Estimates from a network trained on simulations for real and hypothetical materials (not first-principles results):

ML-r²SCAN gives ZnTi6N4 [Cmcm, #63] a N(EF) of 0.461 per eV per atom.
ML-r²SCAN gives Hf2IrSi2 [C2/m, #12] a N(EF) of 0.426 per eV per atom.